Surrogate-model predictions

crystal, symmetry, system, theory, remark, result
HfO2, Pca21, V_Hf defect and In substituting for Hf on neighbouring sites, ML-HSE06, shallow levels aren't counted, ε(-3/-5) referenced to the valence band edge 2.19 eV
wurtzite AlN, -, complex of rhenium at an aluminum site and zirconium substituting for aluminum, estimated HSE06, shallow levels aren't counted, ε(+3/+2) above the valence band maximum 1.55 eV
ZrO2, -, "S(i)^+2, tetragonal", ML-estimated r2SCAN, -, migration barrier 1.36 eV
diamond (C), -, Ni at an interstitial site and P on the C sublattice on neighbouring sites, ML-HSE06, -, binding energy in the neutral charge state 2.02 eV